Rough figures, taken from calculations and perturbed at random

We ran approximate HSE06 on the nearest-neighbour pair of a single Al atom replacing Si and an interstitial O atom in beta-Si3N4 (P63/m) and found that its energy released by the reaction Al_Si(-1) + O_i(0) → Al_Si–O_i(-1) is 0.75 eV.

When Ta at a site normally held by Hf and Sr substituting for Hf side by side in Hf0.5Zr0.5O2 in hafnia's polar orthorhombic form, with Hf and Zr in alternate (001) planes is calculated with approximate HSE06, the E_B (neutral) is 3.87 eV.

We ran approximate HSE06 on a nearest-neighbor pair of a P_N substitution and As at a N site in wurtzite GaN and found that its complex binding energy for total charge +2 is 1.86 eV.

We ran approximate HSE06 on the nearest-neighbour configuration of the Sr-on-Hf substitution and one Mg atom in place of a host Hf atom in monoclinic HfO2 (P21/c) (remark: the host may rearrange around Mg_Hf–Sr_Hf(-2); Mg_Hf–Sr_Hf(-4) may not be converged) and found that its transition level above valence band (-2/-4) is 2.51 eV.

We ran approximate HSE06 on a F atom occupying an O site next to a H atom at an interstitial site in orthorhombic Si2N2O and found that its binding energy (positive if they attract) (F_O(+1) + H_i(+1) → F_O–H_i(+2)) is -0.66 eV.

When Al_Si bound to a nearest-neighbour Si vacancy in charge state -1 in SiC (F-43m) (3C) is calculated with approximate r2SCAN (remark: The program warned of excitonic_instability at the lowest form or on the highest hop, so an electronic state may not be the lowest; At the highest saddle the closed shell isn't the lowest electronic state; If the spin changes on the way, to 2 unpaired electrons, the barrier in r2SCAN could be as low as 4.79 eV; If the spin changes on the way, to 2 unpaired electrons, the barrier in HSE06 could be as low as 5.42 eV), the long-range migration barrier (in all three dimensions) is 5.02 eV.

When a complex of the W monovacancy and Cl at a site normally held by S at nearest-neighbour separation in bulk 2H-WS2 is calculated with approximate HSE06, the stabilization energy of the pair in Cl_S(+1) + v_W(-1) → Cl_S–v_W(0) is 2.17 eV.

We ran approximate HSE06 on N on the Si sublattice adjacent to the Sb-on-Si substitution in diamond cubic Si (Fd-3m) and found that its binding energy for all-neutral constituents is 1.2 eV.